These calculated values have been blurred a little, so none is exact

- baddeleyite (ZrO2), fluorine interstitial beside gallium replacing a zirconium atom: approximate HSE06 (remark: Ga_Zr–F_i(+1) can rearrange into a lower defect; a lower state of Ga_Zr–F_i(+1) may be missing) thermodynamic +1/0 level above the valence band 0.49 eV
- wurtzite GaN, Mn on the Ga sublattice and H at an interstitial site on neighbouring sites: approximate HSE06 (remark: at or just beyond a band edge in HSE06) 0/-1 level, VBM-referenced 3.03 eV
- monoclinic HfO2, N on O's site next to Ti on Hf's site: approximate HSE06 pair binding energy at total charge -3 -0.52 eV
- SiC (F-43m), vacancy-mediated Bi_Si (V_Si partner) [0], 3C, unpaired electrons: 1: approximate HSE06 (remark: The lowest form's or the saddle's largest moves, in the smaller cell and then in HSE06, add up to over 0.8 Å, so HSE06's value is less sure) rate-limiting migration barrier (in all three dimensions) 5.49 eV